Output of a DFT surrogate:

two-layer Hf3Br2 was studied in ML-r2SCAN+rVV10 (remark: this method failed a lab check), where its work of separation W_sep equals 0.356 J/m2. Within ML-HSE06, Ba6Si2PO3 (space group C2/m) is found to have an estimated band gap Eg of 0.09 eV.